Estimated by a model fitted to DFT

crystal  symmetry  system  theory  remark  result
monoclinic HfO2  -  complex of C replacing a Hf atom and a Lu_Hf substitution  ML-predicted HSE06  -  binding energy (positive if they attract) (C_Hf(0) + Lu_Hf(-1) → C_Hf–Lu_Hf(-1)) 0.48 eV
h-BN  -  Ga on B's site next to Sn on B's site  ML-predicted HSE06  -  binding energy at E_F = the valence band's top -0.08 eV
cubic diamond (C)  -  1NN complex of Zr on the C sublattice with a single Ni interstitial  estimated HSE06  shallow levels aren't counted  +2/+1 level, VBM-referenced 0.44 eV
monoclinic ZrO2  -  Na on Zr's site next to Nb on Zr's site  ML-estimated HSE06  -  energy released by the reaction Na_Zr(-1) + Nb_Zr(+1) → Na_Zr–Nb_Zr(0) 0.38 eV
α-quartz SiO2  -  nearest-neighbor pair of a Re_Si substitution and phosphorus substituting for oxygen  ML-estimated HSE06  shallow levels aren't counted  ε(-1/-2) referenced to the valence band edge 7.33 eV
Si  Fd-3m  Zr_int [0], diamond-cubic  surrogate r2SCAN  -  long-range migration barrier 2.18 eV
bixbyite In2O3  -  complex of C in place of one O atom and a vacant In site  estimated HSE06  -  reaction energy gain for C_O(+4) + v_In(-1) → C_O–v_In(+3) 6.34 eV
4H-SiC  -  vanadium replacing Si adjacent to Ni in an interstitial position  ML-predicted HSE06  -  complex binding energy for $\mathrm{vanadium_{Si}}^{0}$ + $\mathrm{Ni_{i}}^{0}$ → ($\mathrm{vanadium_{Si}}$-$\mathrm{Ni_{i}}$)$^{0}$ (energy released on pairing) 0.79 eV
HfZrO4  Pc  Sb_Hf-Si_Hf complex, an ordered alloy  estimated HSE06  -  complex binding energy for total charge +2 0.18 eV
cuprite Cu2O  -  1NN complex of the Ti_Cu substitutional defect with the Zr_Cu substitutional defect  estimated HSE06  -  binding energy (positive if they attract) (Ti_Cu(+1) + Zr_Cu(+1) → Ti_Cu–Zr_Cu(+2)) -0.31 eV
rhombohedral LaAlO3  R-3c  B_La substitution paired with Li in place of one La atom  surrogate HSE06  -  neutral binding energy 1.04 eV
zinc-blende GaP  -  Ta_Ga substitution beside a C_Ga substitution  ML-estimated HSE06  -  binding energy (positive if they attract) (between neutral defects) 0.69 eV
wurtzite ZnO  -  nearest-neighbor pair of yttrium at a zinc site and carbon at an oxygen site  ML-estimated HSE06  -  neutral binding energy 1.19 eV
θ-Al2O3  -  one Ca atom in place of a host Al atom and Sc on the Al sublattice side by side  estimated HSE06  shallow levels aren't counted  0/-1 ionization level above the VBM 0.95 eV
wurtzite AlN  -  K interstitial paired with Fe substituting for Al at nearest-neighbour distance  surrogate HSE06  shallow levels aren't counted  (+1/0) level measured from the valence band maximum 2.57 eV
fluorite CaF2  -  substitutional N on the F site next to S at a site normally held by F  estimated HSE06  shallow levels aren't counted  transition level below conduction band (+6/+5) 9.05 eV
β-Ga2O3  -  P_Ga substitution paired with a carbon atom at an interstitial site  estimated HSE06  -  pair binding energy (P_Ga(+2) + C_i(+1) → P_Ga–C_i(+3)) -0.48 eV
wurtzite GaN  P63mc  complex of Cl in place of one N atom and Y substituting for Ga  surrogate HSE06  shallow levels aren't counted  transition level above valence band (+2/0) 3.04 eV
tetragonal rutile SnO2  -  complex of N replacing an O atom and Si in place of one Sn atom  estimated HSE06  -  binding energy of the complex formed via N_O(+3) + Si_Sn(0) → N_O–Si_Sn(+3) 1.78 eV
bulk 2H-MoS2  -  Hf at a Mo site next to Mn substituting for Mo  ML-predicted HSE06  shallow levels aren't counted  0/-1 transition level relative to the CBM (downward) 1.19 eV
zinc-blende GaAs  F-43m  C_Ga-Fe_Ga pair  ML-predicted HSE06  -  binding energy (positive if they attract) (between neutral defects) 1.23 eV
rutile GeO2  -  Be substituting for Ge adjacent to Y occupying one Ge site  estimated HSE06  -  energy gain upon Be_Ge(0) + Y_Ge(0) → Be_Ge–Y_Ge(0) 1.73 eV
zinc-blende InP  F-43m  Sc_In-Sn_In pair  ML-estimated HSE06  -  binding energy (positive if they attract) (Sc_In(0) + Sn_In(+1) → Sc_In–Sn_In(+1)) -0.01 eV
Y2O3  Ia-3  +1 state of F_int, bixbyite  estimated HSE06  -  migration enthalpy 2.43 eV